Cr$_4$Co$_5$Sb$_5$ (space group I-4, tetragonal) | ML-DFT (r2SCAN) | estimated band gap: 0.00 eV
Zr3Sc5Ti6N12 (space group P1) | ML-r2SCAN+rVV10 | estimated band gap: 0.00 eV